Within ML-HSE06, PdSn(NH3)2(OH)6 [P-1] is found to have an electronic permittivity of 2.7.
ordered Li2Zr0.5Ti0.5Ni3O8 [P212121] was studied in ML-HSE06, on the structure from r2SCANh, where its electronic permittivity in HSE06 equals 5.9.
Within ML-HSEsol, MgTe2 [Pnnm] is found to have an electronic permittivity of 8.
Rb2Mo2P2Cl2O5F5 [P1] was studied in ML-r2SCAN+U and HSE06, where its electronic permittivity equals 2.5.